Surrogate-model predictions

estimated r2SCAN+rVV10 predicts that the tetragonal Ta₃B₂(100)/cubic YPd₃(110) interface has an ideal work of separation of 3.9 J/m^2.
estimated r2SCAN+rVV10 gives R-3m SrSn2As2(0001) on Ibam V6Si5(110) an ideal work of separation of 1.3 J/m^2.
estimated r2SCAN+rVV10 gives I4/mcm Mo2B(211) on P4/nmm Bi2OS2(001) (remark: this method failed a lab check: work of separation) an ideal work of separation of 2.3 J/m^2.
estimated r2SCAN+rVV10 predicts that a Zr(0001) coating on W₂C(101) (remark: this method has passed no lab check, and failed one on pairs that react) has an ideal work of separation of 4.8 J/m^2.
estimated r2SCAN+rVV10 gives the hexagonal HfB₂(112̄0)/body-centered cubic V(111) interface an ideal work of separation of 5.6 J/m^2.
estimated r2SCAN+rVV10 gives Cmc21 SrBi2Ta2O9(100) on I-42m Cu2ZnGeS4(001) an ideal work of separation of 0.6 J/m^2.
estimated r2SCAN+rVV10 predicts that the tetragonal TiAl(110)/trigonal Te(101̄0) interface (remark: this method failed a lab check: work of separation) has an ideal work of separation of 2.2 J/m^2.
estimated r2SCAN+rVV10 predicts that the cubic CdSe(111)A/rhombohedral TlSbTe₂(0001) interface has an ideal work of separation of 0.4 J/m^2.
estimated r2SCAN+rVV10 gives the cubic LaNi₂(110)/cubic Mo₃Ga(100) interface an ideal work of separation of 3.6 J/m^2.
estimated r2SCAN+rVV10 gives P6/mmm YbSi2(10-11) on I4/mmm HfH2(101) an ideal work of separation of 1.8 J/m^2.
estimated r2SCAN+rVV10 predicts that Pm-3m TiRe(110) on I41/a AgTcO4(001) (remark: this method failed a lab check: work of separation) has an ideal work of separation of 3.7 J/m^2.
estimated r2SCAN+rVV10 predicts that the B2 ThTe(110)/cubic CaSe(100) interface (remark: this method failed a lab check: work of separation) has an ideal work of separation of 0.6 J/m^2.
estimated r2SCAN+rVV10 predicts that the L12 TmIn₃(100)/orthorhombic HfSi(210) interface has an ideal work of separation of 2.1 J/m^2.
estimated r2SCAN+rVV10 predicts that the tetragonal BiOCl(001)/rhombohedral SrUO₄(011̄2) interface has an ideal work of separation of 0.3 J/m^2.
estimated r2SCAN+rVV10 predicts that the orthorhombic Ti₉Se₂(100)/B2 TbZn(100) interface has an ideal work of separation of 3.2 J/m^2.
estimated r2SCAN+rVV10 predicts that the body-centered cubic Na(110)/bixbyite Lu₂O₃(110) interface (remark: this method failed a lab check: work of separation) has an ideal work of separation of 0.7 J/m^2.
estimated r2SCAN+rVV10 predicts that the tetragonal Pd₄S(100)/pyrochlore La₂Sn₂O₇(100) interface (remark: this method failed a lab check: work of separation) has an ideal work of separation of 1.8 J/m^2.
estimated r2SCAN+rVV10 gives the tetragonal Mo₅Si₃(110)/orthorhombic Ba₂ZnBi₂(010) interface (remark: this method failed a lab check: work of separation) an ideal work of separation of 1.3 J/m^2.
estimated r2SCAN+rVV10 gives the cubic Sc₃InN(110)/rhombohedral RbYS₂(101̄4) interface (remark: this method failed a lab check: work of separation) an ideal work of separation of 1 J/m^2.
estimated r2SCAN+rVV10 gives the rhombohedral PdCoO₂(011̄2)/CrB-type NiB(010) interface an ideal work of separation of 2 J/m^2.
estimated r2SCAN+rVV10 gives a Mo(110) coating on Ni₂B(112) (remark: this method has passed no lab check, and failed one on pairs that react) an ideal work of separation of 4.9 J/m^2.
estimated r2SCAN+rVV10 predicts that C2/m CoGe(100) on Immm Rb2PtS2(001) (remark: this method failed a lab check: work of separation) has an ideal work of separation of 0.6 J/m^2.
estimated r2SCAN+rVV10 predicts that the hexagonal Sr(101̄0)/tetragonal Nb₃B₂(111) interface has an ideal work of separation of 2.3 J/m^2.
estimated r2SCAN+rVV10 gives the defect chalcopyrite ZnAl₂Te₄(100)/tetragonal Rb₂HgO₂(001) interface an ideal work of separation of 0.2 J/m^2.